# Properties predicted by machine learning for known or invented materials (not simulated directly)

| Formula | Space group | Theory | Remark | Predicted excess of the optical onset over the energy gap [eV] |
|---|---|---|---|---|
| DyMoO4Br | P-1 | ML-r2SCAN shifted to the HSE06 gap | 4f levels left out | 0.97 |
| triclinic C32H32Ag2O2 | #2 | ML-r2SCAN+rVV10 shifted to the HSE06 gap | - | 0.09 |
| orthorhombic BH4Na | #63 | ML-r2SCAN shifted to the HSE06 gap | - | 0.34 |
| orthorhombic BaBi2Mn2O8 | #44 | ML-r2SCAN+U shifted to the HSE06 gap | - | 0.36 |
| monoclinic IrLi2O3 | #12 | ML-r2SCAN+rVV10 shifted to the HSE06 gap | - | 0.04 |
| triclinic NbNpO12PuTe | #2 | ML-r2SCAN shifted to the HSE06 gap | - | 0.12 |
| Mn2SbNO10 | P-1 | ML-r2SCAN+U shifted to the HSE06 gap | - | 0.10 |
| orthorhombic Be2MnTe3 | #44 | ML-r2SCAN+rVV10 shifted to the HSE06 gap | - | 0.69 |
| Ca5B4TeO14 | P4/mnc | ML-r2SCAN shifted to the HSE06 gap | - | 0.54 |
| orthorhombic CaO6SbScSr | #16 | ML-r2SCAN shifted to the HSE06 gap+SOC | - | 0.37 |
| orthorhombic AuPb4Rb3 | #59 | ML-r2SCAN shifted to the HSE06 gap+SOC | - | 0.19 |
| tetragonal BLiS2 | #122 | ML-r2SCAN shifted to the HSE06 gap | - | 1.11 |